Machine-learning estimates, not calculations

| Formula | Functional | Remark | Work of separation W_sep [J/m²] |
|---|---|---|---|
| cubic CdS (110) on an orthorhombic PbBi2S4 (001) substrate | ML-estimated r2SCAN+rVV10 | - | 0.54 |
| hexagonal TaS2 (0001) on a tetragonal Sr2TiO4 (001) substrate | ML-estimated r2SCAN+rVV10 | this method failed a lab check: work of separation | 0.62 |
| Fm-3m YPo(100) on P4/mmm MnIr(101) | ML-estimated r2SCAN+rVV10 | - | 2.48 |
| P-3m1 Ni2In3(0001) on R-3m Bi2Te2Se(0001) | ML-estimated r2SCAN+rVV10 | this method failed a lab check: work of separation | 0.61 |
| Pnnm CrB4(001) on I4/mmm Mn2Au(110) | ML-estimated r2SCAN+rVV10 | - | 3.45 |
| ZrSi2-type HfGe2 (021) on a rhombohedral RbSmS2 (0001) substrate | ML-estimated r2SCAN+rVV10 | this method failed a lab check: work of separation | 0.31 |
| TaN (10-10) (P-6m2) on a hexagonal NiAs (10-10) substrate | ML-estimated r2SCAN+rVV10 | - | 0.65 |
| Fm-3m SnF3(110) on Fddd Sc2S3(001) | ML-estimated r2SCAN+rVV10 | - | 0.7 |
| bcc Ra (100) on a hexagonal GaN (10-10) substrate | ML-estimated r2SCAN+rVV10 | this method failed a lab check: work of separation | 1.46 |
| cubic HoTl (110) on a tetragonal Pd4Se (100) substrate | ML-estimated r2SCAN+rVV10 | - | 3.58 |
| hexagonal LaZn5 (11-21) on a cubic YN (100) substrate | ML-estimated r2SCAN+rVV10 | this method failed a lab check: work of separation | 1.48 |
| hexagonal Ti (10-10) on a CsCl-type TmTl (111) substrate | ML-estimated r2SCAN+rVV10 | - | 2.87 |
| hexagonal SrAs (10-10) on an α-Ge3N4 (10-10) substrate | ML-estimated r2SCAN+rVV10 | - | 2.94 |
| sulvanite-type Cu3TaTe4 (100) on a cubic Li2S (110) substrate | ML-estimated r2SCAN+rVV10 | - | 0.53 |
| orthorhombic CaH2 (001) on a trigonal Sm2O2S (0001) substrate | ML-estimated r2SCAN+rVV10 | - | 1.08 |
| I4/mmm In(110) on Pnma Co2Si(101) | ML-estimated r2SCAN+rVV10 | - | 2.64 |
| tetragonal CoPt (100) on a hexagonal TaSi2 (10-11) substrate | ML-estimated r2SCAN+rVV10 | - | 4.62 |
| AlB2-type YSi2 (10-10) on a Pu2C3-type Y2C3 (110) substrate | ML-estimated r2SCAN+rVV10 | - | 2 |
| Pd (001) on V-ended A15-type V3Si (001) | ML-estimated r2SCAN+rVV10 | this method has passed no lab check, and failed one on pairs that react | 5.01 |
| P63/mmc Nb2AlC(0001) on P63/mcm Y5Ge3(0001) | ML-estimated r2SCAN+rVV10 | - | 3.24 |
| β-Ta2N (11-2-1) on a TiO2 (101) (P42/mnm) substrate | ML-estimated r2SCAN+rVV10 | this method failed a lab check: work of separation | 2.85 |
| anti-PbCl2-type Cs2S (001) on a tetragonal BiOBr (001) substrate | ML-estimated r2SCAN+rVV10 | - | 0.31 |
| RuAl (110) on wurtzite-type AlN (11−20) | ML-estimated r2SCAN+rVV10 | this method failed its lab check | 2.4 |
| Ca (111) on thortveitite-type Sc2Si2O7 (110) | ML-estimated r2SCAN+rVV10 | this method failed a lab check: a work of adhesion's change between two substrates | 1.13 |
| hexagonal Dy (10-10) on an orthorhombic CaTi2O4 (021) substrate | ML-estimated r2SCAN+rVV10 | - | 3.14 |
| α-SeO2 (100) on a rhombohedral NaYS2 (0001) substrate | ML-estimated r2SCAN+rVV10 | - | 0.51 |
| Pm-3n Mo3Ge(110) on I-42d AgAlTe2(110) | ML-estimated r2SCAN+rVV10 | this method failed a lab check: work of separation | 2.57 |
| fcc Pd (111) on a cubic BaSnO3 (100) substrate | ML-estimated r2SCAN+rVV10 | this method failed a lab check: work of separation | 1.83 |
| hexagonal Nb2GaC (0001) on a CsCl-type ThTe (110) substrate | ML-estimated r2SCAN+rVV10 | - | 2.89 |
| PbFCl-type BaHBr (001) on a cubic Li3Sb (100) substrate | ML-estimated r2SCAN+rVV10 | - | 0.57 |
| cubic InP (110) on a cubic Ag3PO4 (110) substrate | ML-estimated r2SCAN+rVV10 | - | 1.17 |
| fcc Ni (100) on a tetragonal WSi2 (110) substrate | ML-estimated r2SCAN+rVV10 | - | 4.63 |